Q: What does an ML model of the study of adsorption in HSE06+D4 (starting from r2SCAN's structures) give for SiSb5(1 3 1) in No. 65?
A: The adsorption energy of OH by HSE06+D4 is -0.28 eV.

Task: estimate the ML model of the study of a defect (r2SCAN, against HSE06's band edges) result for an O(I) center in La2NHI2 in No. 72 (remark: further charges may be stable).
Answer: defect's formation energy in mid-gap, under the growth that favours it 2.47 eV

Q: What does ML-r²SCAN give for a-Hf–Al–O (22.4 at.% Hf, 13.1 at.% Al and 64.5 at.% O) (remark: a learned potential made the glass)?
A: The static dielectric constant is 15.6.

Task: estimate the ML-r²SCAN result for a (1 1 1)-oriented surface of Sc3ZnC (scandium zinc carbide) in No. 221.
Answer: surface energy 1.70 J/m2

Q: What does ML-r²SCAN give for CaAl2 deposited on 4H-SiC(000-1)?
A: The interface energy is 1.41 J/m².

Task: estimate the ML-r²SCAN result for intermetallic LaRuCa4 in No. 51.
Answer: mean linear thermal expansion at 300 K 14.9 ppm/K

Q: What does ML-r²SCAN give for an isolated Hf solute atom in elemental chromium in No. 194?
A: The heat of solution from its element is 1.04 eV.

Q: What does ML-r²SCAN give for intermetallic MgPtZn2(0 2 1) in No. 59?
A: The work function is 4.02 eV.

Q: What does ML-r²SCAN give for Ga15SiPd9 in No. 86?
A: The predicted band gap is 0.00 eV.

Q: What does ML-r²SCAN give for intermetallic Mg4Al9Ir8Rh3 in No. 65?
A: The formation energy is -0.91 eV/atom.

Q: What does ML-r²SCAN give for Sm5Th5Bi4Rh2 in I4/mmm?
A: The shear modulus is 31.1 GPa.

Task: estimate the ML-r²SCAN result for Li3NpO4(OH)2·2H2O in No. 14 (remark: without LO-TO splitting).
Answer: highest zone-center phonon 3569 cm-1

Task: estimate the ML-HSE06 + spin-orbit coupling result for an In0.5Ga0.5P/In0.1875Al0.75Ga0.0625As heterostructure (substrate: GaAs(001)) (remark: this method failed a lab check).
Answer: electron barrier from the first layer into the second 0.04 eV

Task: estimate the ML-r2SCAN+rVV10 with HSE06 band edges result for C2/m NbSb2(001) on F-43m TiPtGe(110) (remark: this method failed a lab check).
Answer: electron barrier 0.98 eV

Q: What does ML-HSE give for cadmium diiodide in No. 164?
A: The electronic permittivity is 4.74.

Q: What does ML-DD-RSH-CAM give for a H(i) center in ordered Sc2Se0.5S2.5 in No. 12 (remark: further charges may be stable)?
A: The transition level above valence band (+1/0) is 1.25 eV.